ML estimates for materials that may not exist

We ran ML-hybrid DFT (HSE06) on a missing H atom (VH) in FrBH4 in F-43m, #216 (remark: further charges may be stable) and found that its transition level above valence band (0/-1) is 5.70 eV.
When S41Se32Si27 glass is calculated with an ML model of a learned potential, the density is 2.33 g/cm³.
We ran ML-DFT (PBEsol) on the (110) surface of La2Ir6B in Fm-3m and found that its work function is 3.97 eV.
We ran ML-DFT (r2SCAN) on Hf0.49Al0.35Ge0.16O0.8N0.68 glass (remark: a learned potential made the glass) and found that its static dielectric constant is 16.9.
We ran ML-r2SCAN with HSE06's shift on amorphous N56B44 oxide (remark: a learned potential made the glass; this method failed a lab check) and found that its predicted Tauc gap is 4.55 eV.
When dilute-limit Ga incorporation in Al in P6_3/mmc, #194 is calculated with ML-DFT (r2SCAN), the heat of solution from its element is 0.36 eV.
We ran ML-hybrid DFT (HSE06) on a missing Te atom (VTe) in ordered MgTe0.2S0.8 in C2/m, #12 (remark: further charges may be stable) and found that its transition level above valence band (+1/0) is 1.60 eV.
When CaMnO3 (001) (Pnma)/CaF2 (111) (Fm-3m) is calculated with ML-r2SCAN+rVV10 with HSE06 band edges, the valence offset (film less substrate) is 2.21 eV.
When ZrAsS in P4/nmm, #129 is calculated with ML-r2SCAN+rVV10, the energy of formation is -1.34 eV per atom.
We ran ML-DFT (r2SCAN) on TiCdO3(210) in P4mm, #99 (from the bulk band edges) and found that its ionization potential is 6.40 eV.
When Sr4ScTiFeMoO12 in P2_1/c, #14 is calculated with ML-r2SCAN+U, the hole mass is 2.77 m_e.
We ran ML-r2SCAN+rVV10 with HSE06 band edges on P21/m TiS3(10-1) on Pnma Ca2Ge(001) and found that its valence offset (film less substrate) is -0.60 eV.
When V3NiW2 in Cmc2_1, #36 is calculated with ML-DFT (r2SCAN), the mean linear thermal expansion at 300 K is 6.5 ppm/K.
We ran ML-DFT (r2SCAN) on crystalline W3TiC4 on a-Al2O3 (remark: a learned potential made the glass) and found that its unrelaxed work of separation is 1.07 J/m².
When ML phosphorene in contact with PdBi2 is calculated with ML-r2SCAN+rVV10, the unrelaxed work of separation is 0.42 J/m².
We ran ML-DFT (r2SCAN) on Zr3O3N2 in Cmcm, #63 and found that its static permittivity is 18.8.
We ran ML-r2SCAN+rVV10 with HSE06 band edges on ML ZrS3 in contact with AuIn2 (111) (remark: this method failed a lab check) and found that its electron barrier is 0.10 eV.
When amorphous Sb61Ti39 oxide is calculated with ML-DFT (r2SCAN) (remark: a learned potential made the glass), the formation energy is -2.16 eV/atom.
When P63/mmc K3Sb(0001) on R-3c LaAlO3(0001) is calculated with ML-r2SCAN+rVV10 with HSE06 band edges, the valence offset (film less substrate) is 4.08 eV.
We ran ML-hybrid DFT (HSE06) on Sn2SO4(001) in I4/m, #87 (from the bulk band edges) and found that its ionization potential is 5.91 eV.
When Sr3ZnV4(010) in Pmmn, #59 is calculated with ML-DFT (r2SCAN), the work function is 2.62 eV.
We ran ML-r2SCAN+rVV10 on CaTi2O4 (021) (Cmcm) on GaAs (110) (F-43m) (remark: this method failed a lab check) and found that its work of separation is 1.30 J/m².
When the Li2CO3 (001) (zabuyelite structure)–Ga (010) interface is calculated with ML-r2SCAN+rVV10 with HSE06 band edges, the electron barrier is 4.29 eV.
We ran ML-DFT (r2SCAN) on the a-SiO2/a-HfO2 interface with Ac–Be oxide interlayer (cation ratio 75:25) (remark: a learned potential made the glass; this method failed a lab check; the HfO2 is largely crystalline) and found that its threshold shift is -0.493 V.
We ran ML-hybrid DFT (HSE06) on a missing O atom (VO) in YAgTe2O8 in I-4, #82 (remark: further charges may be stable) and found that its transition level above valence band (+1/0) is 0.52 eV.
When CuInSi2P4 in Cc, #9 (temperature: 300) is calculated with ML-DFT (r2SCAN), the mean lattice thermal conductivity with one isotope of each element at 300 K by the Boltzmann equation in r2SCAN is 17.1 W/(m K).
We ran ML-r2SCAN+rVV10 with HSE06 band edges on ML PbI2 in contact with Ru (10-11) (remark: this method failed a lab check) and found that its electron barrier is 0.38 eV.
We ran ML-DD-RSH-CAM on a missing O atom (VO) in LiNbO3 in R3c, #161 (remark: further charges may be stable) and found that its transition level above valence band (+1/0) is 5.27 eV.
We ran an ML model of a dielectric-dependent hybrid with spin–orbit coupling on BaZr0.25Hf0.75O3/PbZrO3 on LaInO3(001) (remark: this method failed a lab check) and found that its hole barrier from the first layer into the second is -1.13 eV.
When a Si-on-P substitution (SiP) in Al6AsP5 in C2, #5 is calculated with an ML model of the study of a defect (r2SCAN+rVV10, against HSE06's band edges) (remark: further charges may be stable), the defect's formation energy in mid-gap, under the growth that favours it is 1.21 eV.
We ran ML-r2SCAN, quasi-harmonic to first order on Be4Zn3B6O16 in P-1, #2 and found that its mean linear thermal expansion at 300 K by r2SCAN is 4.0 10⁻⁶/K.
We ran ML-r2SCAN+rVV10 with HSE06 band edges on the NiAl (110) (Pm-3m)/BaTiO3 (100) (P4mm) contact (remark: this method failed a lab check) and found that its electron barrier is 0.14 eV.